Q: What does ML-r2SCAN meta-GGA give for Ti$_{21}$Mg$_{4}$SrC$_{16}$O$_{12}$ (space group No. 164)?
A: The bulk modulus B is 167 GPa.

Task: estimate the ML-r²SCAN+rVV10 result for La6AsSe3S2 (space group C2/m).
Answer: bulk modulus B 78 GPa

Task: estimate the ML-r2SCAN meta-GGA result for Al$_{3}$Ru$_{4}$Cr (space group No. 123).
Answer: bulk modulus B 230 GPa

Q: What does ML-r2SCAN meta-GGA give for Zr$_{19}$Lu$_{8}$Ge$_{3}$N$_{9}$ (space group No. 81)?
A: The bulk modulus B is 131 GPa.